Within ML-r2SCAN meta-GGA, Bi1 In2 Pu1 in P4/mmm is found to have a free-carrier plasma frequency of 3.49 eV.
Within ML-r²SCAN with HSE06 band edges, N on O's site in LaNb7O12 in P21/c (in the growth that favours it most) (remark: further charges may be stable) is found to have a formation energy for EF in the middle of the band gap of 0.73 eV.
the KₓAg₁₋ₓTaO₃ (x = 0.5)/LaScO₃ heterojunction, pseudomorphic on Ba₀.₅Pb₀.₅Zr₀.₅Sn₀.₅O₃(001) was studied in an ML model of a dielectric-dependent hybrid + spin-orbit coupling (remark: this method failed a lab check), where its VBO (first layer − the second layer) equals 0.31 eV.
Within ML-r2SCAN meta-GGA, a (331) slab of Al1 Pd1 Pt1 Zr1 in F4̄3m is found to have a surface energy per unit area of 1.60 J m⁻².
N1 O1 Zr2 in P4/mmm was studied in ML-r2SCAN meta-GGA, where its bulk resistivity at room temperature equals 26.2 uOhm cm.
Ag1 Au2 La8 Rh1 in P2/m was studied in ML-r2SCAN meta-GGA, where its free-carrier plasma frequency equals 2.17 eV.
Within ML-r²SCAN+rVV10, a L12 NbRh₃(110)/rhombohedral CaCO₃(101̄1) stack (remark: this method failed a lab check) is found to have a work of separation (WoS) of 1.21 J m⁻².
YPb₂ deposited on AlN(0001) was studied in ML-r2SCAN meta-GGA, where its interface energy E_int equals 1.30 J m⁻².
Within ML-r2SCAN meta-GGA, a (100) slab of Au1 La1 Sc1 in Pnma is found to have a work function of 2.55 eV.
Within ML-r²SCAN+rVV10, amorphous Hf56Al18Ta15Ti11 oxide (remark: a learned potential made the glass) is found to have a formation energy of -3.49 eV/atom.
A neutral Y-site vacancy (V_Y) in Fe1 Ge3 Rh4 Y2 in P4̄m2 (Y-rich conditions) was studied in ML-r2SCAN meta-GGA, where its ΔEf equals 4.09 eV.
Within ML-r2SCAN meta-GGA, a (112) slab of Bi5 S2 Sc1 Te1 Y7 in P4̄m2 is found to have a surface energy per unit area of 0.70 J m⁻².
Within ML-HSE06 + spin-orbit coupling, the In₀.₃₇₅Al₀.₆₂₅As₀.₃₇₅P₀.₆₂₅/GaAs heterojunction, pseudomorphic on AlAs₀.₃₇₅P₀.₆₂₅(110) (remark: this method failed a lab check) is found to have a VBO (first layer − the second layer) of -0.58 eV.
Within ML-r²SCAN+rVV10 with HSE06 band edges, H at an interstitial site (Hᵢ) in Cu1 Te2 Y1 in P3m1 (in the growth regime where the defect forms most readily) (remark: further charges may be stable) is found to have a formation energy for EF in the middle of the band gap of 1.39 eV.
C₁₆H₁₈N₂ in P1̄ (T = 300 K) was studied in ML-r2SCAN meta-GGA, where its κ_lat without phonon-isotope scattering equals 1.80 W/m-K.
Within ML-r2SCAN meta-GGA, the (110) surface of Ti6Al2C in Fm-3m is found to have a surface energy per unit area of 2.29 J m⁻².